Neural-network predictions for materials that may not exist (not calculations)

| compound | symmetry | case | theory | remark | result |
|---|---|---|---|---|---|
| TiSe2O8 | C2/m | - | ML-r2SCAN+rVV10 | - | mean lattice thermal conductivity with one isotope of each element at 300 K by the Boltzmann equation in r2SCAN 2.40 W/(m K) |
| Y4Ru3Cu | Pmmm | - | ML-r2SCAN | - | formation energy -0.31 eV per atom |
| a-Te–Si–La–O (26.4 at.% Te, 4.4 at.% Si, 3 at.% La and 66.2 at.% O) | - | - | ML-r2SCAN+rVV10 | a learned potential made the glass | Young's modulus 47.2 GPa |
| AgBiCr2O8 | I-4 | - | ML-r2SCAN | without LO-TO splitting | highest zone-center phonon frequency 885 cm⁻¹ |
| AgCdAlTe3 | Cm | Ag vacancy, in the growth that favours it most | ML-r2SCAN+rVV10 with HSE06 band edges | further charges may be stable | formation energy with Fermi level in mid gap -0.10 eV |
| (21-1) CsVCl6 surface | C2/c | - | ML-r2SCAN+rVV10 | - | surface energy 0.20 J/m² |
| Y3Co5Ge6Pt3 | R-3m | - | ML-r2SCAN | - | plasma frequency 2.73 eV |
| Y2ScN3 | P-3m1 | Cu interstitial defect | an ML model of the study of a defect (r2SCAN, against HSE06's band edges) | further charges may be stable | defect's formation energy in mid-gap, under the growth that favours it 2.94 eV |
| ordered Al0.25In1.75TeSe2 | Pmm2 | - | ML-r2SCAN+rVV10 | - | formation energy -0.60 eV per atom |
| Cs2Li3GaO4 | Ibam | - | ML-r2SCAN | - | hole mass 4.3 m_e |
| HfN contact on Ga2AsSb(110) | - | - | ML-r2SCAN | - | interface energy 1.24 J/m² |
| amorphous Hf56Al32Ti12 oxide | - | - | ML-r2SCAN with HSE06's shift | a learned potential made the glass; this method failed a lab check | estimated Tauc gap 4.32 eV |
| KBaB3O6 | P6322 | (0001) surface, from the bulk band edges | ML-HSE06 | - | ionization potential 5.85 eV |
| KMn7O12 | Im-3 | neutral O vacancy defect, O-rich limit | ML-r2SCAN | - | formation energy 3.22 eV |
| Pt3Nb/a-Al2O3 gate stack, interfacial oxygen 4.5 nm⁻² | - | - | ML-r2SCAN | a learned potential made the glass | unrelaxed work of separation 2.63 J/m² |
| (112) Hf4OAu surface | I422 | - | ML-r2SCAN | - | work function 3.70 eV |